Estimates, from a fitted model

For each compound: ML-estimated θ_D [K]; ML-estimated temperature of fusion [K]; ML-estimated bulk modulus B [GPa]
Al<sub>2</sub>Fe = 596, 1501, 134
Ba<sub>1.6</sub>Sr<sub>0.4</sub>Fe<sub>6</sub>O<sub>11</sub> = 413, 1721, 110
Al<sub>3</sub>Cu = 451, 917, 94
Sr2CuTe0.95W0.05O6 [I4/m] = 390, 1708, 127
Ti<sub>5</sub>SiSb<sub>2</sub> = 347, 1977, 120
Fe<sub>2</sub>Ge = 362, 1242, 155
CsPrSe<sub>2</sub> = 196, 1652, 35.6
Mn<sub>1.98</sub>V<sub>0.02</sub>SnRh = 282, 1545, 119
Ca<sub>5</sub>AgGe<sub>3</sub> = 309, 1484, 51
Ni<sub>0.9</sub>Co<sub>0.1</sub>PS<sub>3</sub> = 239, 1064, 32.0
ScOs<sub>4</sub>P<sub>12</sub> [Im-3, #204] = 525, 1792, 192
ZrFe<sub>2</sub>Si = 547, 1938, 186
Sb<sub>2</sub>Cu = 238, 763, 71
Zr<sub>2</sub>Fe<sub>0.2</sub>Co<sub>0.8</sub> = 249, 1325, 103
KCu<sub>3</sub>Ru<sub>4</sub>O<sub>12</sub> = 510, 1444, 218
La1 O6 Ru1 Sr2 [P2₁/c] = 381, 2077, 126